Estimated by a model fitted to DFT

1. SiC, -3 state of N_Si–V_Si pair, 4H: estimated HSE06 activation energy for migration 5.66 eV
2. hafnon, HfSiO4, Mn atom at an interstitial site in charge state 0: ML-HSE06 diffusion barrier 0.56 eV
3. wurtzite GaN in P63mc, iron in place of one gallium atom paired with rhenium in place of one gallium atom: surrogate HSE06 (remark: shallow levels aren't counted) position of the +1/0 level above the VBM 2.3 eV
4. ferroelectric orthorhombic HfO2, substitutional Na on the Hf site paired with the Cd-on-Hf substitution at nearest-neighbour distance: ML-predicted HSE06 (remark: shallow levels aren't counted) -1/-2 ionization level above the VBM 1.33 eV
5. β-Si3N4, Ti on Si's site next to Y on Si's site: ML-predicted HSE06 binding energy for all-neutral constituents 0.25 eV
6. diamond, Ni in interstitial configuration in the +2 charge state: surrogate r2SCAN diffusion barrier 1.11 eV
7. zinc-blende InP in F-43m, empty P lattice site as a nearest neighbour of the Ge_In substitutional defect: ML-estimated HSE06 binding energy (positive if they attract) (Fermi level at mid-gap) -0.08 eV
8. rhombohedral LaAlO3 in R-3c, single N atom replacing O with interstitial Li as its nearest neighbour: ML-HSE06 (remark: shallow levels aren't counted) +2/+1 thermodynamic level (from VBM) 1.19 eV
9. tetragonal SrTiO3, La at a site normally held by Sr as a nearest neighbour of the As-on-Sr substitution: ML-predicted HSE06 complex binding energy with E_F at the conduction band's bottom 0.12 eV
10. bixbyite In2O3, single Li atom replacing In and a vacant O site on neighbouring sites: ML-predicted HSE06 (remark: shallow levels aren't counted) position of the +1/0 level above the VBM 0.68 eV
11. corundum (Al2O3), W on the Al sublattice and the Nb-on-Al substitution side by side: surrogate HSE06 (remark: shallow levels aren't counted) position of the -2/-3 level above the VBM 7.6 eV
12. beta-Ga2O3 in C2/m, nearest-neighbour configuration of Li on the Ga sublattice and interstitial Ni: ML-estimated HSE06 (remark: shallow levels aren't counted) ε(+1/0) above the valence band maximum 0.94 eV
13. sphalerite (ZnS), B in place of one Zn atom paired with a C_S substitution: ML-estimated HSE06 (remark: shallow levels aren't counted) (0/-1) level measured from the valence band maximum 1.07 eV
14. bulk 2H-MoS2, hafnium replacing a molybdenum atom paired with an O_i interstitial: ML-HSE06 binding energy (positive if they attract) (Hf_Mo(0) + O_i(0) → Hf_Mo–O_i(0)) 0.48 eV
15. rock-salt MgO, single La atom replacing Mg and P on the O sublattice on neighbouring sites: ML-predicted HSE06 binding energy (positive if they attract) (La_Mg(+1) + P_O(0) → La_Mg–P_O(+1)) 0.19 eV
16. cassiterite (SnO2), Ga atom occupying a Sn site paired with Mn at a Sn site: surrogate HSE06 charge-neutral pair binding energy 0.97 eV